Estimates, from a fitted model

# ML-estimated atomic volume [Å³ per atom]; ML-estimated characteristic Debye temperature [K]; ML-estimated modulus of compression [GPa]
Ba4LiAl2B8Br3O18: 13.95 380 61
Eu7VS8O4: 19.38 270 90
Na2GaBi2: 29.5 150 26
Gd3In7Ag2: 23.7 200 64
SrGaH5: 12.17 350 27
LiSb3MnS6: 22.6 230 34
AsIrC2O2F6: 15.92 170 11
AgLa0.08Pr0.92P4O12: 13.45 390 62
Yb-Fe-Sn compound Yb2Fe5Sn: 16.45 270 90
potassium molybdenum iodide (K3Mo2I9): 38.2 120 14
LiTmO2: 12.42 430 110
H6LiN6O2: 9.13 340 15
PrTaTeO6 [#2]: 14.26 330 100
VAs3S7F24: 16.62 180 11
Sm-La-In compound Sm0.1La1.9In: 33.0 170 43
copper iron oxide (Cu0.9Fe0.1O) [#15]: 10.77 370 140